Estimates for ideal, clean interfaces

When WC(10-10) on BiTi$_8$O$_7$(010) is calculated with ML-estimated r²SCAN+rVV10, the work of separation per unit area is 2.82 J m-2. We ran ML-estimated r²SCAN+rVV10 on Cu$_2$ZnSnS$_4$(100) on BiGaO$_3$(001) and found that its work of separation per unit area is 0.86 J m-2. We ran ML-estimated r²SCAN+rVV10 on Gd$_2$BiO$_2$(001) on CoB(210) and found that its work of separation per unit area is 2.99 J m-2. When R-3m BaTiF6(10-10) on Pnma Sr3SiO(010) is calculated with ML-estimated r²SCAN+rVV10, the work of separation per unit area is 1.42 J m-2. When Y$_3$Ge$_4$(001) on MgO(100) is calculated with ML-estimated r²SCAN+rVV10 (remark: this method failed a lab check: work of separation), the work of separation per unit area is 0.67 J m-2. When InPS$_4$(100) on SiS$_2$(100) is calculated with ML-estimated r²SCAN+rVV10, the work of separation per unit area is 0.27 J m-2. When Al(001)/ReO$_3$(110) is calculated with ML-estimated r²SCAN+rVV10 (remark: this method has passed no lab check, and failed one on pairs that react), the interface separation energy is 1.59 J m-2. When Pa(110) on Ti$_2$N(210) is calculated with ML-estimated r²SCAN+rVV10, the work of separation per unit area is 3.74 J m-2. We ran ML-estimated r²SCAN+rVV10 on SrMg(111) on Ba$_3$In$_2$O$_6$(001) (remark: this method failed a lab check: work of separation) and found that its work of separation per unit area is 1.43 J m-2. We ran ML-estimated r²SCAN+rVV10 on Na(110) on MgF$_2$(110) (remark: this method failed a lab check: work of separation) and found that its work of separation per unit area is 0.57 J m-2. We ran ML-estimated r²SCAN+rVV10 on Na(110) on BaCu$_2$O$_2$(100) (remark: this method failed a lab check: work of separation) and found that its work of separation per unit area is 0.71 J m-2. When MoC(10-10) on CsCl(100) is calculated with ML-estimated r²SCAN+rVV10 (remark: this method failed a lab check: work of separation), the work of separation per unit area is 0.36 J m-2. When VH$_2$(110) on rhombohedral LaAlO$_3$(10-14) is calculated with ML-estimated r²SCAN+rVV10 (remark: this method failed a lab check: work of separation), the work of separation per unit area is 1.64 J m-2. When LaMg(110) on MgAl$_2$O$_4$(100) is calculated with ML-estimated r²SCAN+rVV10 (remark: this method failed a lab check: work of separation), the work of separation per unit area is 2.24 J m-2. When I41/amd Sn(100) on I-42d MgGeP2(110) is calculated with ML-estimated r²SCAN+rVV10 (remark: this method failed a lab check: work of separation), the work of separation per unit area is 0.82 J m-2. We ran ML-estimated r²SCAN+rVV10 on AcH$_2$(110) on InGaP$_2$(112) [zincblende (110)] (remark: this method failed a lab check: work of separation) and found that its work of separation per unit area is 1.62 J m-2.